# Values estimated by a neural network for possibly hypothetical materials (not simulated directly)

MgPt2Sn2 (Pmmn) by ML-DFT (r2SCAN) -> absorption of a small sphere in water (700 to 1350 nm) 5.01 μm²/μm³
La8AgAl2 (Immm) by ML-DFT (r2SCAN) -> absorption of a small sphere in water (700 to 1350 nm) 3.70 μm²/μm³
Pt2Co3 (I4/mmm) by ML-DFT (r2SCAN) -> absorption of a small sphere in water (700 to 1350 nm) 3.24 μm²/μm³
Y35Mn5CoNi7 (P4/nmm) by ML-DFT (r2SCAN) -> absorption of a small sphere in water (700 to 1350 nm) 5.70 μm²/μm³
TeNiPdIn5 (Imm2) by ML-DFT (r2SCAN) -> absorption of a small sphere in water (700 to 1350 nm) 4.25 μm²/μm³
ThIBr (P21/m) by ML-r2SCAN+rVV10 -> absorption of a small sphere in water (700 to 1350 nm) 12.6 μm²/μm³
Al3Au4 (C2/m) by ML-DFT (r2SCAN) -> absorption of a small sphere in water (700 to 1350 nm) 3.69 μm²/μm³
Zr2Pd9Zn (P4/mmm) by ML-DFT (r2SCAN) -> absorption of a small sphere in water (700 to 1350 nm) 3.41 μm²/μm³
Ta3VNi3Pd24Pt (Pmma) by ML-DFT (r2SCAN) -> absorption of a small sphere in water (700 to 1350 nm) 3.27 μm²/μm³
CuAuIn (I4mm) by ML-DFT (r2SCAN) -> absorption of a small sphere in water (700 to 1350 nm) 2.54 μm²/μm³
TeAg2BiSb (P4/nmm) by ML-r2SCAN+rVV10 -> absorption of a small sphere in water (700 to 1350 nm) 4.24 μm²/μm³
Zn2Ni5AgPd2 (Imm2) by ML-DFT (r2SCAN) -> absorption of a small sphere in water (700 to 1350 nm) 4.23 μm²/μm³
TaCoAs (Pnma) by ML-DFT (r2SCAN) -> absorption of a small sphere in water (700 to 1350 nm) 4.18 μm²/μm³
BaCuGaP2 (Pnma) by ML-DFT (r2SCAN) -> absorption of a small sphere in water (700 to 1350 nm) 1.85 μm²/μm³
FeRhP2 (P63/mmc) by ML-DFT (r2SCAN) -> absorption of a small sphere in water (700 to 1350 nm) 4.78 μm²/μm³
Mg4Ta3 (Pm-3m) by ML-DFT (r2SCAN) -> absorption of a small sphere in water (700 to 1350 nm) 3.90 μm²/μm³